ML estimates for possibly hypothetical materials:

La2AgGa10 [I4/mmm], neutral La vacancy, La-rich / ML-r²SCAN / formation energy of the unrelaxed defect: 3.70 eV
Fe6Ge2Sn [P-62m] / ML-r²SCAN / plasmonic FOM (−Re ε/Im ε) at 633 nm: 0.27
RuPt2 [Immm] / ML-r²SCAN / R at λ = 633 nm: 77.9 %
Ti3VSnRhO12 [I41md] / ML-r²SCAN / conduction-band effective mass along c: 3.0 mₑ
La2Pd4GaGe3 [I-4m2] / ML-r²SCAN / DOS at E_F with SOC: 0.555 per eV per atom
LaSCl (lanthanum sulfide chloride) [P4/nmm] / ML-r2SCAN+rVV10 / effective mass of conduction electrons within the a–b plane: 0.56 mₑ
C3H12Ga2Te2Ge7 [P2_1] / ML-r²SCAN / r2SCAN band gap without spin-orbit coupling: 1.86 eV
Ba4AlTa3O12 [Im-3m] / ML-r²SCAN / average elastic wave velocity v_m: 3.88 km/s
Li2NiSn [F-43m] / ML-r²SCAN / longitudinal speed of sound: 4.71 km/s
zircon-type erbium orthovanadate / ML-r²SCAN (remark: 4f levels left out) / predicted change in the smallest direct energy gap per unit volumetric strain: -1.14 eV
cubic HfW2(111) on an orthorhombic ScGe(001) substrate, lattice match 3 / ML-r2SCAN+rVV10 / minimum interfacial distance: 2.54 Å
MgIr3In2 [P4/mmm] / ML-r²SCAN / imaginary permittivity ε″ at 633 nm: 17.4
Ba3Ca2Zn2Sn3Ir5 [P-6m2] / ML-r²SCAN / average phonon frequency: 112 cm-1
LiAuF4 (lithium tetrafluoroaurate) [C2/c] / ML-r2SCAN+rVV10 / cohesive energy: 3.45 eV/atom
Mg3ZnO4 [Pmn21] / ML-r2SCAN+rVV10 / energy of the next conduction band above the lowest one: 3.33 eV
IrF4 (iridium tetrafluoride) [P-1] / ML-r²SCAN / highest Γ-point LO phonon wavenumber: 693 cm-1